Learned estimates of DFT results for known or invented materials.

formula, space group, method, predicted energy band gap [eV]
Zn2SbN3, Imm2, ML-r²SCAN+rVV10, 0.1